ML-r2SCAN+rVV10 with HSE06 band edges predicts that Fd-3m LaMg2(100) on I4/mcm SrS2(001) (remark: this method failed a lab check) has an n-type SBH of 0.72 eV.
ML-r2SCAN+rVV10 predicts that amorphous Nb0.45Zr0.44La0.11O2.17 (remark: a learned potential made the glass) has an E of 101 GPa.
ML-r2SCAN with HSE06 band edges predicts that Li_i in strontium oxide [Fm-3m, #225] (remark: further charges may be stable) has a (0/+) defect level above the top of the valence band of 4.78 eV.
ML-r²SCAN predicts that CoYbSi (11-20) [P6_3/mmc, #194] has an E_surf of 1.41 J/m2.